InN₅ [Pmc2₁, No. 26] was studied in ML-r²SCAN, where its m_e* along c equals 1.89 m_0.
Sr₁₂MgAg₆ [Im3̄, No. 204] was studied in ML-r²SCAN, where its crystal density equals 3.85 g/cm3.
Pt₅CuP [P4/mmm, No. 123] was studied in ML-r²SCAN, where its vib. free energy (600 K) equals -186 meV per atom.
Within ML-r²SCAN, TaIr₂Ti₂ [Cmcm, No. 63] is found to have a Young modulus of 234 GPa.
Within ML-r²SCAN+rVV10, Mg₇Bi₃ [Cmmm, No. 65] is found to have an elastic constant C12 of 32 GPa.
FeAsTeSe₂ [R3m, No. 160] was studied in ML-r²SCAN+rVV10, where its elastic constant C12 equals 34 GPa.
CaMg₉Pt₂ [I4₁/amd, No. 141] was studied in ML-r²SCAN, where its smallest intraband plasma frequency equals 3.31 eV.
Bi₆MgPt₅ [Immm, No. 71] was studied in ML-r²SCAN, where its smallest intraband plasma frequency equals 3.32 eV.